Surrogate-model predictions

formula & symmetry & case & theory & remark & result \\
\hline
cubic GaAs & - & nearest-neighbor pair of substitutional Zn on the Ga sublattice and substitutional Re on the Ga sublattice & ML-estimated HSE06 & shallow levels aren't counted & transition level above valence band (0/-1) 0.92 eV \\
zinc-blende ZnSe & - & Be interstitial beside a Ti atom occupying a Zn site & ML-HSE06 & shallow levels aren't counted & +3/+2 charge-state transition energy above the VBM 0.5 eV \\
rutile TiO2 & - & P on O's site next to interstitial Ni & ML-estimated HSE06 & shallow levels aren't counted & location of ε(+6/+2) above the valence band edge 2 eV \\
C-type Y2O3 & - & nearest-neighbour configuration of one Cd atom in place of a host Y atom and the Mn interstitial & ML-HSE06 & shallow levels aren't counted & energy of the -2/-3 transition above the valence band top 5.54 eV \\
crystalline InGaZnO4, with Ga and Zn ordered in rows & - & P on the Ga sublattice directly beside the Zn monovacancy & ML-HSE06 & shallow levels aren't counted & transition level above valence band (+2/+1) 0.51 eV \\
hexagonal GaN & - & substitutional Be on the Ga site with an extra Ni atom between lattice sites as its nearest neighbour & ML-estimated HSE06 & shallow levels aren't counted & (0/-1) level measured from the valence band maximum 2.57 eV \\
α-Al2O3 & - & nearest-neighbor pair of Cl in place of one O atom and Be in place of one Al atom & ML-predicted HSE06 & shallow levels aren't counted & +1/0 thermodynamic level (from VBM) 0.83 eV \\
bixbyite In2O3 & - & substitutional Ca on the In site paired with a single Te atom replacing O at nearest-neighbour distance & ML-HSE06 & shallow levels aren't counted & transition level above valence band (+5/+3) 0.99 eV \\
wurtzite ZnO & - & substitutional tellurium on the oxygen sublattice paired with interstitial nickel & estimated HSE06 & shallow levels aren't counted & ε(+1/0) referenced to the valence band edge 2.2 eV \\
β-Si3N4 & - & Ge on Si's site next to Zr on Si's site & ML-predicted HSE06 & shallow levels aren't counted & (0/-2) level measured from the valence band maximum 4.39 eV \\
polar orthorhombic HfO2 & - & Li atom at an interstitial site beside an O vacancy & surrogate HSE06 & shallow levels aren't counted & transition level above valence band (+1/0) 4.93 eV \\
3C-SiC & F-43m & complex of Br on the C site and a K interstitial & surrogate HSE06 & shallow levels aren't counted & thermodynamic +3/+2 level above the valence band 1.02 eV \\
beta-Ga2O3 & - & Mg_Ga-Mo_Ga complex & estimated HSE06 & shallow levels aren't counted & thermodynamic +2/+1 level above the valence band 1.73 eV \\
rutile SnO2 & - & Al_Sn-La_Sn complex & ML-estimated HSE06 & shallow levels aren't counted & -1/-2 ionization level above the VBM 1.65 eV \\
diamond cubic Si & - & Pd substituting for Si beside substitutional In on the Si sublattice & ML-estimated HSE06 & shallow levels aren't counted & transition level above valence band (+1/0) 0.45 eV \\